Approximate values from a learned model for real and hypothetical materials.

According to ML-r2SCAN+rVV10, CdIn4Sb4Se [R3m, rhombohedral] has a predicted lowest direct bandgap including spin-orbit interaction of 0.07 eV.

At the ML-r2SCAN meta-GGA level, Hf3NbAl8 [R3m] shows an interconnect figure of merit ρλ of 19.8 ×10⁻¹⁶ Ω m².